Hg3Mg3Y2Na3P7 [R3m], Na_i defect
functional: ML-r2SCAN with HSE06 band edges
remark: further charges may be stable
transition level ε(+/0) measured from the VBM: 1.08 eV

SnLi2N2 [P-3m1], Sb_Sn defect
functional: ML-HSE06
remark: further charges may be stable
transition level ε(+/0) measured from the VBM: 2.83 eV

La2C3N6 [R-3c], V_N defect
functional: ML-r2SCAN with HSE06 band edges
remark: further charges may be stable
transition level ε(+/0) measured from the VBM: 3.75 eV

Cu5AlO3S [P-3m1], interstitial H
functional: ML-HSE06
remark: further charges may be stable
transition level ε(+/0) measured from the VBM: 0.80 eV

lutetium niobate [I41/a], Cl_O defect
functional: ML-r2SCAN with HSE06 band edges
remark: further charges may be stable
transition level ε(+/0) measured from the VBM: 3.88 eV

strontium trisulfide [P-421m], P_S defect
functional: ML-DD-RSH-CAM
remark: further charges may be stable
transition level ε(+/0) measured from the VBM: 0.78 eV

ordered Hg0.25Cd0.75S [P-43m], N_S defect
functional: ML-HSE06
remark: further charges may be stable
transition level ε(+/0) measured from the VBM: 0.43 eV

zinc oxysulfate [P21/m], C_O defect
functional: ML-r2SCAN with HSE06 band edges
remark: further charges may be stable
transition level ε(+/0) measured from the VBM: 2.47 eV